Machine-learning estimates, not calculations

## antifluorite Ir2P(100)/trigonal Co2AlSi2(01-11) interface
estimated r²SCAN+rVV10 results
interface separation energy: 5.41 J/m²

## orthorhombic BaPd(010)/hexagonal Re(0001) interface
estimated r²SCAN+rVV10 results
interface separation energy: 1.8 J/m²

## monoclinic TaAs2(10-1)/FeSi-type PdGa(111) interface
estimated r²SCAN+rVV10 results
interface separation energy: 2.02 J/m²

## P63/mmc Co(0001) on Pm-3n Mo3Ga(111)
estimated r²SCAN+rVV10 results
interface separation energy: 4.26 J/m²

## cubic NbC(100)/cubic BaZrO3(100) interface
estimated r²SCAN+rVV10 results
remark: this method failed a lab check: work of separation
interface separation energy: 1.04 J/m²

## cubic YSb(100)/cubic Pd13Te3(100) interface
estimated r²SCAN+rVV10 results
interface separation energy: 2.58 J/m²

## Na(110)/Sc-terminated ScB2(11−21) interface
estimated r²SCAN+rVV10 results
remark: this method has passed no lab check, and failed one on pairs that react
work of interfacial separation per unit area: 0.78 J/m²

## orthorhombic CaNb2O4(011)/monoclinic ZnV2O6(10-1) interface
estimated r²SCAN+rVV10 results
interface separation energy: 2.18 J/m²